ML estimates (not calculations):

When Nb2In2ZrTe (space group P-4m2) is calculated with ML-r2SCAN+rVV10, the predicted band gap is 0.00 eV.
We ran ML-r2SCAN with hybrid band edges on amorphous Al0.8Sc0.2O1.5 on Ge (remark: a learned potential made the glass; this method failed a lab check) and found that its electron barrier is 2.92 eV.
When the (011) surface of Sc2Zr2MgO6(BO3)2 (space group C2) is calculated with ML-r²SCAN, the surface energy is 1.04 J/m2.
When the BaCO3(101) [Pnma]/MgO(100) [Fm-3m] heterojunction is calculated with ML-r2SCAN+rVV10 with HSE06 band edges, the valence offset (film less substrate) is -0.87 eV.
We ran ML-r2SCAN+rVV10 on Ti3AlC(110) [Pm-3m] grown on Sb2Se3(100) [Pnma] (remark: this method failed a lab check) and found that its work of separation is 3.49 J/m².
When paired Al-on-In and In-on-Al antisites in AlIn7O12 (space group P-1, no. 2) (charge: 0) is calculated with ML-r²SCAN, the energy to exchange two nearby atoms is 0.23 eV.
When crystalline Ti3Mo in contact with amorphous HfO2 is calculated with ML-r²SCAN (remark: a learned potential made the glass; this method failed a lab check), the effective work function is 3.64 eV.
When SiZr in contact with amorphous ZrO2 is calculated with ML-r²SCAN (remark: a learned potential made the glass; this method failed a lab check), the effective work function is 3.77 eV.
We ran ML-HSE06 on MoGaAgO5 (space group C2/c, no. 15) and found that its predicted band gap is 2.36 eV.
When Cs2RbOBr (space group P4/mmm, no. 123) is calculated with ML-r2SCAN+rVV10, the hole mass is 1.22 m_e.
We ran ML-r²SCAN on a neutral sulfur monovacancy in YNaP2S6 (space group P-1, no. 2) (S-rich conditions) and found that its formation energy is 1.26 eV.
We ran ML-RPBE on a (123)-oriented surface of Pd11Gd3 (space group Immm, no. 71) and found that its adsorption energy of OH by RPBE is -0.66 eV.
When Ag5Sc6Y4Li5S20 (space group Imma, no. 74) is calculated with ML-DD-r2SCANH with spin-orbit coupling, the predicted band gap is 2.49 eV.
We ran ML-r²SCAN on paired Be-on-Ge and Ge-on-Be antisites in chalcopyrite BeGeP2 (charge: 0) and found that its energy to exchange two nearby atoms is 0.93 eV.
We ran ML-r²SCAN on a (20-21)-oriented surface of Fe6YbGe6 (space group P6/mmm, no. 191) and found that its work function is 4.26 eV.
When a (210)-oriented surface of Sc2CaSrO5 (space group P2_1, no. 4) is calculated with ML-r²SCAN, the ionization potential is 4.94 eV.